| Compound | Symmetry | System | Method | Result |
|---|---|---|---|---|
| Ca3MgSi2Sn2As8 | P1 | - | ML-r2SCAN+rVV10 | isotopically pure average lattice thermal conductivity at 300 K (r2SCAN, BTE) 0.93 W m-1 K-1 |
| LaAcGa2O6 | P-1 | temperature: 300 | ML-DFT (r2SCAN) | isotopically pure average lattice thermal conductivity at 300 K (r2SCAN, BTE) 2.91 W m-1 K-1 |
| rhombohedral PbScS3 | R-3, no. 148 | temperature: 300 | ML-DFT (r2SCAN) | isotopically pure average lattice thermal conductivity at 300 K (r2SCAN, BTE) 2.06 W m-1 K-1 |
| TmZr2CuP4O15 | P4mm | at 300 K | ML-r2SCAN+U | isotopically pure lattice thermal conductivity 1.55 W m-1 K-1 |
| orthorhombic BaP4Te2 | Pnma, no. 62 | evaluated at temperature T = 300 K | ML-r2SCAN+rVV10 | isotopically pure lattice thermal conductivity 2.29 W m-1 K-1 |
| triclinic Zn2Cr2Cu3AgP4O16 | P-1, no. 2 | evaluated at temperature T = 300 K | ML-r2SCAN+U+rVV10 | isotopically pure lattice thermal conductivity 1.38 W m-1 K-1 |
| Mg2Si5O12 | P-1 | at 300 K | ML-DFT (r2SCAN) | isotopically pure lattice thermal conductivity 2.72 W m-1 K-1 |
| V3CuGe2Pt3O15 | P21 | at 300 K | ML-DFT (r2SCAN) | isotopically pure lattice thermal conductivity 7.1 W m-1 K-1 |
| monoclinic Dy(OH)2Cl | C2, no. 5 | evaluated at temperature T = 300 K | ML-DFT (r2SCAN) | isotopically pure lattice thermal conductivity 4.5 W m-1 K-1 |
| tetragonal Ba2ZnMoO6 | I4/m, no. 87 | evaluated at temperature T = 300 K | ML-DFT (r2SCAN) | isotopically pure lattice thermal conductivity 2.51 W m-1 K-1 |
| Rb21GdTe10Se2 | R-3m | at 300 K | ML-r2SCAN+rVV10 | isotopically pure lattice thermal conductivity 0.58 W m-1 K-1 |
| rhombohedral Mg9Ge2S8 | R3m, no. 160 | temperature: 300 | ML-DFT (r2SCAN) | isotopically pure average lattice thermal conductivity at 300 K (r2SCAN, BTE) 7.2 W m-1 K-1 |
| tetragonal Ag2BeSiTe4 | I-42m, no. 121 | temperature: 300 | ML-DFT (r2SCAN) | isotopically pure average lattice thermal conductivity at 300 K (r2SCAN, BTE) 1.99 W m-1 K-1 |
| monoclinic Ba5Zn2(BO3)4F2 | C2/c, no. 15 | evaluated at temperature T = 300 K | ML-DFT (r2SCAN) | isotopically pure lattice thermal conductivity 1.05 W m-1 K-1 |
| monoclinic YHf3MoN7 | P21/c, no. 14 | evaluated at temperature T = 300 K | ML-DFT (r2SCAN) | isotopically pure lattice thermal conductivity 4.2 W m-1 K-1 |
| rhombohedral Ag4PbP10 | R3m, no. 160 | evaluated at temperature T = 300 K | ML-DFT (r2SCAN) | isotopically pure lattice thermal conductivity 1.63 W m-1 K-1 |